Properties predicted by machine learning (not calculations).

ML-r2SCAN gives the hafnium chromium iron silicide Hf$_{2}$CrFeSi$_{2}$ (Cmcm) a plasma frequency along the direction where it is lowest of 1.65 eV. ML-r2SCAN+rVV10 gives the barium copper phosphide Ba$_{2}$CuP$_{2}$ (C2/m) a plasma frequency along the direction where it is lowest of 0.24 eV. ML-r2SCAN predicts that LaGa$_{4}$Ir intermetallic (Cmmm) has a plasma frequency along the direction where it is lowest of 3.15 eV. ML-r2SCAN gives Au$_{6}$Zn$_{5}$Al intermetallic (C2/m) a plasma frequency along the direction where it is lowest of 8.05 eV. ML-r2SCAN predicts that the tantalum carbide Ta$_{3}$C$_{2}$ (R-3c) has a plasma frequency along the direction where it is lowest of 3.65 eV. ML-r2SCAN gives Ca$_{3}$RhSn$_{2}$ intermetallic (P4/mmm) a plasma frequency along the direction where it is lowest of 3.69 eV. ML-r2SCAN predicts that Sc$_{13}$Au$_{2}$ intermetallic (Pmmn) has a plasma frequency along the direction where it is lowest of 0.98 eV. ML-r2SCAN+rVV10 gives the platinum cerium selenide PtCeSe$_{4}$ (C2/m) a plasma frequency along the direction where it is lowest of 0.52 eV. ML-r2SCAN gives Th2Co3BiPPt4 (C2/m) a plasma frequency along the direction where it is lowest of 1.95 eV. ML-r2SCAN gives Nb$_{12}$Fe$_{6}$Sn$_{3}$Ir$_{17}$ intermetallic (P4/mmm) a plasma frequency along the direction where it is lowest of 1.72 eV. ML-r2SCAN predicts that YZr$_{2}$RhPt$_{2}$Ni$_{3}$ (Amm2) has a plasma frequency along the direction where it is lowest of 2.70 eV. ML-r2SCAN gives Sr$_{8}$Rh$_{3}$Ag$_{2}$ intermetallic (P-6m2) a plasma frequency along the direction where it is lowest of 1.83 eV. ML-r2SCAN+rVV10 gives HfSi$_{7}$Hg$_{21}$Te$_{30}$ (C2) a plasma frequency along the direction where it is lowest of 0.32 eV. ML-r2SCAN gives the yttrium iridium ruthenium sulfide Y$_{4}$IrRuS$_{2}$ (P2/m) a plasma frequency along the direction where it is lowest of 3.36 eV. ML-r2SCAN+rVV10 gives La$_{6}$As$_{3}$P$_{2}$Se (C2/m) a plasma frequency along the direction where it is lowest of 2.68 eV. ML-r2SCAN gives the magnesium tin germanide Mg$_{6}$Sn$_{2}$Ge (P-62m) a plasma frequency along the direction where it is lowest of 2.27 eV. ML-r2SCAN gives Nb$_{2}$MnPd intermetallic (P4/mmm) a plasma frequency along the direction where it is lowest of 3.53 eV. ML-r2SCAN gives MgRh$_{2}$Ga$_{4}$ intermetallic (P4$_{2}$/mnm) a plasma frequency along the direction where it is lowest of 3.74 eV. ML-r2SCAN predicts that Nb$_{6}$WIr$_{5}$ intermetallic (P-3) has a plasma frequency along the direction where it is lowest of 3.70 eV. ML-r2SCAN gives Ba8Sn2Sb (C2/m) a plasma frequency along the direction where it is lowest of 0.91 eV. ML-r2SCAN gives the strontium palladium silicide SrPdSi$_{3}$ (I4mm) a plasma frequency along the direction where it is lowest of 3.98 eV. ML-r2SCAN gives the strontium rhodium zinc silicide SrRh$_{2}$Zn$_{2}$Si (P4/mmm) a plasma frequency along the direction where it is lowest of 3.21 eV. ML-r2SCAN gives InCr4Sb2S (P-6m2) a plasma frequency along the direction where it is lowest of 1.34 eV. ML-r2SCAN predicts that the gadolinium yttrium titanium oxide GdY$_{2}$TiO (P4/mmm) has a plasma frequency along the direction where it is lowest of 1.71 eV.